ML estimates for materials that may not exist (not first-principles results):

Task: estimate the ML-r²SCAN+rVV10 result for Fm-3m Ar(111) on P42/mnm TiO2(110) (remark: this method failed a lab check).
Answer: work of separation 0.13 J/m²

Task: estimate the ML-r²SCAN+rVV10 result for BAs(110) on top of ε-GaSe(0001) (remark: this method failed a lab check).
Answer: work of separation 0.23 J/m²

Task: estimate the ML-r²SCAN+rVV10 result for ZrN(100) on top of Ba2ZnP2(010) [Ibam] (remark: this method failed a lab check).
Answer: work of separation 0.72 J/m²

Task: estimate the ML-r²SCAN+rVV10 result for VFeSb(110) on top of BaNbO3(100) (remark: this method failed a lab check).
Answer: work of separation 1.98 J/m²

Q: What does ML-r²SCAN+rVV10 give for Pt(111) on top of InOF(100) (remark: this method failed a lab check)?
A: The work of separation is 1.23 J/m².

Q: What does ML-r²SCAN+rVV10 give for Pm-3m TbZn(100) on P6/mmm LaCu2(10-10) (remark: this method failed a lab check)?
A: The work of separation is 3.04 J/m².

Q: What does ML-r²SCAN+rVV10 give for GaS(0001) on top of AlGaAs2(100) [zincblende (110)] (remark: this method failed a lab check)?
A: The work of separation is 0.20 J/m².

Q: What does ML-r²SCAN+rVV10 give for Cu2CdSiTe4(001) on top of Nb5Si3(101) (remark: this method failed a lab check)?
A: The work of separation is 2.22 J/m².

Task: estimate the ML-r²SCAN+rVV10 result for BaS3(101) on top of LaOF(101) (remark: this method failed a lab check).
Answer: work of separation 0.63 J/m²

Q: What does ML-r²SCAN+rVV10 give for R-3m RbErO2(10-14) on P2/c ScTaO4(010) (remark: this method failed a lab check)?
A: The work of separation is 1.21 J/m².

Q: What does ML-r²SCAN+rVV10 give for R3m KBrO3(11-20) on R-3c Al2O3(0001) (remark: this method failed a lab check)?
A: The work of separation is 0.89 J/m².

Task: estimate the ML-r²SCAN+rVV10 result for Nb2B3(010) on top of CaMg2As2(0001) (remark: this method failed a lab check).
Answer: work of separation 1.89 J/m²

Q: What does ML-r²SCAN+rVV10 give for Im-3m Ta(111) on Pn-3m Cu2O(110) (remark: this method failed a lab check)?
A: The work of separation is 4.55 J/m².

Task: estimate the ML-r²SCAN+rVV10 result for FeNi3(100) on top of WS2(0001) (remark: this method failed a lab check).
Answer: work of separation 1.42 J/m²

Task: estimate the ML-r²SCAN+rVV10 result for Na(100) on top of Sr2SnS4(100) (remark: this method failed a lab check).
Answer: work of separation 0.92 J/m²

Task: estimate the ML-r²SCAN+rVV10 result for LaZn5(11-21) on top of GaPO4(10-10) (remark: this method failed a lab check).
Answer: work of separation 1.13 J/m²

Q: What does ML-r²SCAN+rVV10 give for ZnCN2(110) on top of WS2(0001) (remark: this method failed a lab check)?
A: The work of separation is 0.25 J/m².

Task: estimate the ML-r²SCAN+rVV10 result for orthorhombic SrZrO3(010) on top of Cu2SnTe3(010) (remark: this method failed a lab check).
Answer: work of separation 0.54 J/m²

Task: estimate the ML-r²SCAN+rVV10 result for Li2Se(111) on top of NbIr3(111) (remark: this method failed a lab check).
Answer: work of separation 1.29 J/m²

Q: What does ML-r²SCAN+rVV10 give for NbIr(110) on top of SrTiO3(100) (remark: this method failed a lab check)?
A: The work of separation is 2.75 J/m².

Task: estimate the ML-r²SCAN+rVV10 result for TaSi2(10-10) on top of InAs(110) (remark: this method failed a lab check).
Answer: work of separation 1.67 J/m²

Task: estimate the ML-r²SCAN+rVV10 result for HfGeTe4(010) on top of CuGaSe2(110) (remark: this method failed a lab check).
Answer: work of separation 0.24 J/m²

Q: What does ML-r²SCAN+rVV10 give for SrSn(010) on top of BaSrTi2O6(100) [perovskite (110)], lattice match 2 (remark: this method failed a lab check)?
A: The work of separation is 1.01 J/m².

Q: What does ML-r²SCAN+rVV10 give for α-W(100) on top of KLuS2(0001) (remark: this method failed a lab check)?
A: The work of separation is 0.35 J/m².

Task: estimate the ML-r²SCAN+rVV10 result for P6/mmm LaCu2(0001) on I4/mcm Zr2Si(001), fit 2 (remark: this method failed a lab check).
Answer: work of separation 3.46 J/m²

Task: estimate the ML-r²SCAN+rVV10 result for Ag2GeS3(110) on top of BaS3(100) (remark: this method failed a lab check).
Answer: work of separation 0.62 J/m²

Q: What does ML-r²SCAN+rVV10 give for Fm-3m Rb2PbCl6(110) on R-3m Ge4As2Te7(0001) (remark: this method failed a lab check)?
A: The work of separation is 0.29 J/m².

Q: What does ML-r²SCAN+rVV10 give for Tc(0001) on top of Hf2N2S(0001) (remark: this method failed a lab check)?
A: The work of separation is 2.55 J/m².

Q: What does ML-r²SCAN+rVV10 give for Au(100) on top of Nb4N5(100) (remark: this method failed a lab check)?
A: The work of separation is 1.89 J/m².

Task: estimate the ML-r²SCAN+rVV10 result for F-43m CdTe(110) on Pm-3m Ca3BiN(110) (remark: this method failed a lab check).
Answer: work of separation 0.80 J/m²

Q: What does ML-r²SCAN+rVV10 give for Cc Cu2SnS3(010) on Fm-3m LaMg3(111) (remark: this method failed a lab check)?
A: The work of separation is 2.65 J/m².

Q: What does ML-r²SCAN+rVV10 give for Fm-3m TaC(100) on Pm-3m BaSnO3(110), fit 2 (remark: this method failed a lab check)?
A: The work of separation is 1.83 J/m².